# Machine-learning estimates for possibly hypothetical materials (not simulated directly)

With ML-DFT (r2SCAN), we obtain for CoY3Si3 (C2/m) a bulk elastic modulus of 95 GPa.